Estimates from a network trained on simulations (not calculations)

[ML-r²SCAN+D3] amorphous S-Ge-Si-Sb (37 at.% Ge, 12 at.% Si and 10 at.% Sb, balance S) (remark: a learned potential made the glass): predicted band gap excluding tail states = 1.47 eV